Values estimated by a neural network for materials that may not exist (not first-principles results):

- Cr₂TlRbO₈ (P3̄): ML-r2SCAN meta-GGA me* 3 m₀
- LiKS (P4/nmm): ML-r²SCAN+rVV10 me* 0.4 m₀
- NaZn(BH4)3 (R3): ML-r2SCAN meta-GGA me* 1.1 m₀
- NbAlF₆ (P312): ML-r2SCAN meta-GGA me* 21 m₀
- CdK₃Cs₃F₈ (R3̄m): ML-r²SCAN+rVV10 me* 0.6 m₀
- ThRb₂F₆ (P6̄2m): ML-r2SCAN meta-GGA me* 2.7 m₀
- Rb2NaAlF6 (Fm-3m): ML-r2SCAN meta-GGA me* 0.5 m₀
- C13H14N3O4P (C2): ML-r²SCAN+rVV10 me* 7 m₀